Estimates, from a fitted model

# ML-estimated band-gap energy [electron-volts]; ML-estimated average atomic volume [Å³]; ML-estimated Debye temperature [K]; ML-estimated T_m [kelvin]
Al₀.₃₉Ga₀.₆₁As₀.₄P₀.₆, 2.14, 21, 402, 1607
GaCs₃Te₃, 2.39, 45, 114, 941
CsSbSe₆, 1.60, 32, 139, 708
Zn₀.₉Ga₀.₁Sb₀.₁Se₀.₉, 1.95, 23, 269, 1484
IrNa₃ClO₄, 1.48, 15.4, 275, 920
MoK₂As₂Se₂S₄, 1.56, 26, 194, 810
Cs₂S₂Zn, 4.03, 33, 163, 1095
Lu₀.₁₉Yb₀.₈₁AsO₄, 4.17, 12.7, 424, 1891